Estimated by a model fitted to DFT

Calculations on I4/mcm Nb5Si3(100) on P63/mmc Ru(10-11) with ML-predicted r2SCAN+rVV10 yield a separation work of 5.28 J m⁻².